Mg4P2IBr (I-42m) by ML-r2SCAN+rVV10 => energy separation ΔE to the next valence band 0.005 eV
SrLaYScO5Cl (Pcca) by ML-r2SCAN+rVV10 => energy separation ΔE to the next valence band 0.000 eV
Na2Ta3Cu11Te16 (sodium tantalum copper telluride) (R-3) by ML-r²SCAN => energy separation ΔE to the next valence band 0.004 eV
C8H10CdBr2B4 (Pc) by ML-r2SCAN+rVV10 => energy separation ΔE to the next valence band 0.002 eV
Rb2IrH7 (C2/c) by ML-r²SCAN => energy separation ΔE to the next valence band 0.002 eV
NaSn2H11C10O5 (Cmmm) by ML-r2SCAN+rVV10 => energy separation ΔE to the next valence band 0.032 eV
AsP5O15 (I422) by ML-r2SCAN+rVV10 => energy separation ΔE to the next valence band 0.002 eV
BaCaH4 (barium calcium hydride) (P4/nmm) by ML-r²SCAN => energy separation ΔE to the next valence band 0.221 eV